Estimates for ideal, clean interfaces

formula, theory, remark, ideal work of separation [J/m2]
orthorhombic MoGe2 (001)/cubic CoSi (110) junction, ML-predicted r2SCAN+rVV10, -, 3.62
cubic LaPd3 (100)/Cu3Au-type VIr3 (110) junction, ML-predicted r2SCAN+rVV10, -, 4.19
CsCl-type HoRh (111)/hexagonal WC (10-10) junction, ML-predicted r2SCAN+rVV10, -, 3.88
cubic V3Sb (100)/orthorhombic SrCO3 (101) junction, ML-predicted r2SCAN+rVV10, this method failed a lab check: work of separation, 1
monoclinic Pt3Si (110)/orthorhombic BaBr2 (001) junction, ML-predicted r2SCAN+rVV10, this method failed a lab check: work of separation, 0.71
Na (110)/O-ended PtCoO2 (01−11) (delafossite type) interface, ML-predicted r2SCAN+rVV10, "this method has passed no lab check, and failed one on pairs that react", 1.83
cubic LuRh2 (111)/hexagonal BeO (10-10) junction, ML-predicted r2SCAN+rVV10, this method failed a lab check: work of separation, 1.84
hexagonal Ti2InN (0001)/monoclinic CuAl (10-1) junction, ML-predicted r2SCAN+rVV10, -, 3.78
CsCl-type TbMg (100)/cubic BaSnO3 (100) junction, ML-predicted r2SCAN+rVV10, this method failed a lab check: work of separation, 3.78
Fm-3m NdTe(100) on Fm-3m NaH(100), ML-predicted r2SCAN+rVV10, this method failed a lab check: work of separation, 0.39
Cu3Au-type NbIr3 (110)/CuAu-type NbIr (110) junction, ML-predicted r2SCAN+rVV10, -, 5.85
B2 SmRh (110)/cubic CoSi (110) junction, ML-predicted r2SCAN+rVV10, -, 3.15
hexagonal Hf (10-10)/tetragonal TiH2 (101) junction, ML-predicted r2SCAN+rVV10, -, 3.19
hexagonal Nb3Se4 (10-10)/cubic Mo3Ga (100) junction, ML-predicted r2SCAN+rVV10, -, 2.28
R-3m LaCuO2(11-20) on I4/mmm Th2N2Te(101), ML-predicted r2SCAN+rVV10, -, 0.97
Cmcm BaPd(010) on P4/mmm MnPt(101), ML-predicted r2SCAN+rVV10, -, 1.51
trigonal Sm2O2S (0001)/rhombohedral RbErO2 (0001) junction, ML-predicted r2SCAN+rVV10, -, 0.11
tetragonal MgH2 (110)/tetragonal RbN3 (101) junction, ML-predicted r2SCAN+rVV10, -, 0.5
I4/mcm CuAl2(110) on I4/mcm Hf2Ge(101), ML-predicted r2SCAN+rVV10, -, 2.9
Fm-3m ErSb(100) on I-43d Cu15Si4(100), ML-predicted r2SCAN+rVV10, -, 1.8
hexagonal SrAg5 (0001)/tetragonal Sr4As2O (001) junction, ML-predicted r2SCAN+rVV10, this method failed a lab check: work of separation, 1.03
bcc Cr (100)/cubic CdTe (100) junction, ML-predicted r2SCAN+rVV10, this method failed a lab check: work of separation, 1.36
orthorhombic AuSn4 (110)/cubic ZrC (100) junction, ML-predicted r2SCAN+rVV10, -, 1.71
anti-ThCr2Si2-type Gd2BiO2 (101)/orthorhombic Rb2PtS2 (001) junction, ML-predicted r2SCAN+rVV10, this method failed a lab check: work of separation, 0.54